A fitted model's guesses for materials that may not exist (not first-principles results)

Crystal & Method & Remark & Ideal work of separation [J m⁻²] \\
\hline
I222 Ag$_2$BaSnS$_4$(001) with a P6/mmm TaB$_2$(0001) overlayer & ML-r²SCAN+rVV10 & this method failed a lab check & 2.6 \\
Fdd2 Ag$_2$O$_3$(010) with a Pnma ScAlO$_3$(001) overlayer & ML-r²SCAN+rVV10 & this method failed a lab check & 2.5 \\
P-4m2 AlInAs$_2$(100) [zincblende (110)] with a Pm-3m HfIr$_3$(110) overlayer & ML-r²SCAN+rVV10 & this method failed a lab check & 3.5 \\
R-3m Sb$_2$Te$_3$(0001) with a Fm-3m Yb(110) overlayer & ML-r²SCAN+rVV10 & this method failed a lab check & 1.8 \\
Pna2$_1$ MgSiN$_2$(010) with a Pnma BaCu$_2$Se$_2$(101) overlayer & ML-r²SCAN+rVV10 & this method failed a lab check & 1.0 \\
R-3m KYS$_2$(10-11) with a Pm-3m ScAl$_3$(100) overlayer & ML-r²SCAN+rVV10 & this method failed a lab check & 0.6 \\
Cmcm NbB(010) with a Pm-3m TiRu(111) overlayer & ML-r²SCAN+rVV10 & this method failed a lab check & 5.7 \\
Pnna BiTaO$_4$(010) with an I4/mmm Pt$_2$Si(101) overlayer & ML-r²SCAN+rVV10 & this method failed a lab check & 0.7 \\
Pnma SrV$_2$O$_6$(100) with an I4/mmm MoSi$_2$(110) overlayer & ML-r²SCAN+rVV10 & this method failed a lab check & 0.9 \\
Pm-3m LaSn$_3$(100) with an I4/mcm Hf$_2$Ge(101) overlayer & ML-r²SCAN+rVV10 & this method failed a lab check & 2.4 \\
Cmcm CrB(111) with a Fm-3m Al(110) overlayer & ML-r²SCAN+rVV10 & this method failed a lab check & 3.0 \\
Pm-3m LaMg(100) with a Pnma TiSi(110) overlayer & ML-r²SCAN+rVV10 & this method failed a lab check & 2.3 \\
P-4m2 AlInP$_2$(100) [zincblende (110)] with an I4/mcm Fe$_2$B(211) overlayer & ML-r²SCAN+rVV10 & this method failed a lab check & 2.1 \\
P4/nmm SrHCl(001) with a Pmmn TaNi$_3$(001) overlayer & ML-r²SCAN+rVV10 & this method failed a lab check & 0.7 \\
P41212 TeO2(101) on Pnma Sb2S3(100) & ML-r²SCAN+rVV10 & this method failed a lab check & 0.3 \\
P3$_2$21 SiO$_2$(10-10) with a Fm-3m Co(111) overlayer & ML-r²SCAN+rVV10 & this method failed a lab check & 2.5 \\
Cmce BaB$_2$Se$_6$(001) with a Fddd TiGe$_2$(111) overlayer & ML-r²SCAN+rVV10 & this method failed a lab check & 0.4 \\
Pmmm KAuO$_2$(010) with an Ia-3 AgSbF$_6$(110) overlayer & ML-r²SCAN+rVV10 & this method failed a lab check & 0.5 \\
Cmc2$_1$ BaZnF$_4$(010) with an Im-3m Li(110) overlayer & ML-r²SCAN+rVV10 & this method failed a lab check & 0.7 \\
Cmc2$_1$ Rb$_2$S$_3$(110) with a C2/m Ca$_3$V$_2$O$_8$(100) overlayer & ML-r²SCAN+rVV10 & this method failed a lab check & 0.5 \\
I-42m Cu$_2$ZnSiTe$_4$(110) with a P-6m2 MoP(10-10) overlayer, lattice match 2 & ML-r²SCAN+rVV10 & this method failed a lab check & 0.8 \\
Fm-3m CaF2(111) on P21/c ZnAs2(100) & ML-r²SCAN+rVV10 & this method failed a lab check & 0.3 \\
I-42d CaGeN$_2$(001) with a Fm-3m PbS(111) overlayer & ML-r²SCAN+rVV10 & this method failed a lab check & 1.1 \\
F-43m GaN(110) with an I4/mmm Ba$_2$ZrO$_4$(001) overlayer & ML-r²SCAN+rVV10 & this method failed a lab check & 1.3 \\
Fm-3m SnTe(100) on I4/mmm Sr2BeN2(001) & ML-r²SCAN+rVV10 & this method failed a lab check & 0.8 \\
I4/mmm Ca$_4$Sb$_2$O(001) with a P6$_3$/mmc K$_3$P(0001) overlayer & ML-r²SCAN+rVV10 & this method failed a lab check & 0.5 \\
P6$_3$/mmc Zr(10-10) with a Fm-3m Al(100) overlayer & ML-r²SCAN+rVV10 & this method failed a lab check & 3.5 \\
Pm-3m LaAlO$_3$(110) with a P-4m2 InGaAs$_2$(100) [zincblende (110)] overlayer & ML-r²SCAN+rVV10 & this method failed a lab check & 1.0 \\
I4$_1$/amd Sn(100) with a Pm-3m NiAl(110) overlayer & ML-r²SCAN+rVV10 & this method failed a lab check & 1.7 \\
P4$_2$/nmc HfO$_2$(101) with a P6/mmm VB$_2$(10-11) overlayer & ML-r²SCAN+rVV10 & this method failed a lab check & 1.3 \\
Fm-3m Au(110) with a Pbcn W$_2$C(010) overlayer & ML-r²SCAN+rVV10 & this method failed a lab check & 3.5 \\
Pmmn Ag$_3$Sn(100) with a P6$_2$22 NbSi$_2$(10-10) overlayer & ML-r²SCAN+rVV10 & this method failed a lab check & 2.2 \\